ML-r²SCAN gives KHTeO3 (#2) an ε_elec from r2SCAN of 3.1.

ML-HSE06 predicts that Bi2LaO4At (#123) has a high-frequency dielectric constant of 6.4.

ML-HSE06 predicts that MoBaO4 (#62) has a high-frequency dielectric constant of 3.2.

ML-HSE06 gives WO5Se (#14) a high-frequency dielectric constant of 4.1.

ML-r²SCAN gives Al2FeSe4 (#82) an ε_elec from r2SCAN of 5.8.

ML-HSE06 gives RuNi8Ba3O19 (#4) a high-frequency dielectric constant of 5.8.

ML-r²SCAN predicts that YIrC4N4 (#87) has an ε_elec from r2SCAN of 3.6.

ML-HSE06, on the structure from r2SCAN predicts that Pb3MoSn4O16 (#15) has a high-frequency dielectric constant of 5.4.

ML-PBEsol+U predicts that W3Al2TaLiO11 (#146) has a high-frequency dielectric constant of 6.0.

ML-HSE06 gives Li2MgZnF6 (P-3) a high-frequency dielectric constant of 2.0.

ML-r2SCAN+U and HSE06 gives Sc5GeO7 (#12) a high-frequency dielectric constant of 5.5.

ML-HSE06 predicts that FeMgO3 (#2) has a high-frequency dielectric constant of 5.5.